Machine-learning estimates for possibly hypothetical materials.

## NiAl(110) on Si2N2O(110) (sinoite structure)
ML-r²SCAN+rVV10 with HSE06 band edges results
n-type Schottky barrier height: 4.0 eV

## GeAsH4Cl3 (R3m)
ML-HSE06 with spin-orbit coupling where it matters, averaged at 300 K, over all directions results
direction-averaged hole mass from HSE06: 0.4 m_e

## TbK2Cl5 (Pnma), (011)-oriented surface
ML-r2SCAN results
remark: 4f levels left out
E_vac − E_VBM: 6.8 eV

## Ti11Ni4W (Pnma)
ML-r2SCAN results
ΔH_f: -0.2 eV/atom